Surrogate-model predictions

monoclinic ZrO2 [P21/c], In on Zr's site next to interstitial H
functional: ML-estimated HSE06 hybrid DFT
remark: shallow levels aren't counted
transition level above valence band (+1/0): 0.38 eV

wurtzite ZnO [P63mc], Al on Zn's site next to interstitial Zn
functional: estimated HSE06 hybrid DFT
binding energy (positive if they attract) (Al_Zn(+1) + Zn_i(+2) → Al_Zn–Zn_i(+3)): -1.08 eV

wurtzite GaN [P63mc, #186], (Sn_{Ga}–W_{Ga}) defect complex
functional: ML-estimated HSE06 hybrid DFT
binding energy (positive if they attract) (Fermi level at the conduction band's bottom): 0.12 eV

monoclinic HfO2 [P21/c], As on Hf's site next to Mg on Hf's site
functional: ML-estimated HSE06 hybrid DFT
binding energy (positive if they attract) (Fermi level at the host's own trapped hole's level): 0.16 eV

wurtzite AlN [P63mc], O on N's site next to P on Al's site
functional: ML-estimated HSE06 hybrid DFT
binding energy (positive if they attract) (Fermi level at the valence band's top): -1.74 eV

4H-SiC [P63mc], Sc on Si's site next to interstitial Ni
functional: surrogate HSE06 hybrid DFT
remark: shallow levels aren't counted
transition level above valence band (+1/0): 0.69 eV

zinc-blende ZnSe [F-43m, #216], migration of the phosphorus interstitial, 1- charge state
functional: ML-predicted r2SCAN meta-GGA
migration barrier: 0.84 eV

alpha-Al2O3 [R-3c], Fe on Al's site next to Zn on Al's site
functional: surrogate HSE06 hybrid DFT
binding energy (positive if they attract) (Fe_Al(-1) + Zn_Al(-1) → Fe_Al–Zn_Al(-2)): -0.4 eV

YF3 [Pnma], Co migration by the interstitial mechanism, orthorhombic, charge +3
functional: ML-predicted r2SCAN meta-GGA
migration barrier: 2.04 eV

bixbyite In2O3 [Ia-3, #206], vacancy-assisted diffusion of substitutional gallium on indium sites, 3- charge state
functional: surrogate r2SCAN meta-GGA
migration barrier: 2.12 eV

hafnium zirconium oxide HfZrO4 [Pc, #7], (B_{Hf}–Se_{O}) defect complex, modeled as an ordered alloy
functional: ML-estimated HSE06 hybrid DFT
binding energy (positive if they attract) (B_Hf(-1) + Se_O(+4) → B_Hf–Se_O(+3)): 4.11 eV

beta-Ga2O3 [C2/m, #12], (Fe_{Ga}–Ni_{Ga}) defect complex
functional: estimated HSE06 hybrid DFT
remark: shallow levels aren't counted
transition level above valence band (-1/-2): 4.13 eV

zinc-blende SiGe [F-43m, #216], (Pt_{Si}–F_{i}) defect complex, modeled as an ordered alloy
functional: ML-predicted HSE06 hybrid DFT
binding energy (positive if they attract) (Pt_Si(-1) + F_i(-1) → Pt_Si–F_i(-2)): 0.14 eV

GaAs [F-43m], Lu migration by the interstitial mechanism, zinc-blende, charge +3
functional: estimated r2SCAN meta-GGA
migration barrier: 1.55 eV

beta-Si3N4, (S_{N}–V_{Si}) defect complex
functional: ML-estimated HSE06 hybrid DFT
remark: shallow levels aren't counted
transition level above valence band (+1/0): 0.69 eV

diamond-cubic Ge [Fd-3m, #227], migration of the tungsten interstitial, 3+ charge state
functional: ML-r2SCAN meta-GGA
migration barrier: 1.34 eV